These calculated values have been blurred a little, so none is exact

Within approximate HSE06, the Hf_{Al}–Y_{Al} center in alpha-Al2O3 is found to have a binding energy of the complex ((Hf_{Al}–Y_{Al})^{-} from Hf_{Al}^{-} + Y_{Al}^{0}, positive if bound) of 0.45 eV.
Sr on Hf's site next to a vacancy of O in monoclinic HfO2 (space group P21/c) was studied in approximate HSE06 (remark: the host may rearrange around Sr_Hf–v_O(+2); a lower state of Sr_Hf–v_O(+2) may be missing; the host may rearrange around Sr_Hf(0)), where its binding energy of the complex ((Sr_{Hf}–V_{O})^{2+} from Sr_{Hf}^{0} + V_{O}^{2+}, positive if bound) equals 0.73 eV.